Estimates, from a fitted model

compound | ML-estimated refractive index
Fe₁₂GeO₂₀: 2.57
LiZnCl3(H2O)2: 1.59
ordered Sr₁.₅Ca₀.₅V₂O₇: 1.90
Cs₀.₆Rb₀.₄Br: 1.63
HgBiI₂Cl₃: 2.37
Cs₅Ge₃I₂Cl₁₃: 1.82
FeClO₂F₄ (space group Cc): 1.61
GaBiS₂Br: 2.73
SrYGaO4: 1.90
Zn₂CuAs₂O₇.₅₂S₀.₄₈: 1.84
La(NbF₆)F₂ (space group P2₁/m): 1.52
NbAgS₂O₇: 1.96
RbYF₄: 1.43
AgNdS₂: 2.76
K8SnN2F6: 1.55
LiZrCuF₇ (space group Cmcm): 1.47